compound & space group & case & method & remark & result \\
\hline
Ba2Mg16Zn & #160 & - & ML-r2SCAN & - & formation energy per atom -0.05 eV per atom \\
Ti2Pd3Pt3 & #164 & - & ML-r2SCAN & - & formation energy per atom -0.77 eV per atom \\
ordered GeSe0.25S0.75 & #2 & T = 300 K & ML-r2SCAN+rVV10 & - & isotope-pure lattice thermal conductivity (LTC) 4.3 W m⁻¹ K⁻¹ \\
Al0.0625Ga0.9375As0.4375P0.5625/Ga0.4375Al0.5625As heterojunction on a (001) GaAs substrate & - & - & ML-HSE06 + spin-orbit coupling & this method failed a lab check & CBO (second layer relative to the first layer) 0.09 eV \\